These calculated values have been blurred a little, so none is exact

Calculations on the S_P-Sn_In complex in InP with approximate HSE06 yield an E_bind (S_P^{1+} + Sn_In^{1+} ⇌ (S_P-Sn_In)^{2+}, isolated defects minus complex) of -0.78 eV.